Estimates from a network trained on simulations for possibly hypothetical materials.

Co₃Nb/ZrO₂ interface; ML-r2SCAN (remark: a learned potential made the glass; this method failed a lab check); effective work function (EWF): 4.20 eV
BaPdAl (P4/nmm), (001) surface; ML-LDA; surface formation energy: 0.23 J/m^2
In₄Bi₂AsOs (P-42m); ML-r2SCAN; enthalpy of formation: 0.08 eV/atom
AsOF3 (P212121), at 300 K; ML-r2SCAN; isotopically pure lattice thermal conductivity: 1.25 W m⁻¹ K⁻¹
Zr₄Fe₃Cu (Cmme); ML-r2SCAN; plasma frequency: 3.52 eV
TaNb₂Re₃ (Cmmm), (201)-oriented surface; ML-r2SCAN; surface formation energy: 3.47 J/m^2
Hf6MoIr5 (Cmmm), Ir and Mo on each other's sites, charge: 0; ML-r2SCAN; total energy change on exchanging the positions of two nearby atoms: -0.03 eV
amorphous Si90Ni10 oxynitride with 84% N; ML-r²SCAN with HSE06's shift (remark: a learned potential made the glass; this method failed a lab check); predicted E_Tauc: 3.92 eV
NaBaCoH₆ (R-3m); ML-r2SCAN; effective mass (holes): 36 m0
GeS2 (P63mc); ML-r²SCAN and r²SCAN+rVV10; ε∞: 7.84
melt-quenched amorphous Ca₀.₅₇Si₀.₄₃O₁.₁₃N₀.₂; ML-r²SCAN with HSE06's shift (remark: a learned potential made the glass; this method failed a lab check); predicted E_Tauc: 5.13 eV
amorphous Si37Al28Sb21B14 oxide; ML-r²SCAN+rVV10 (remark: a learned potential made the glass); modulus of elasticity: 67 GPa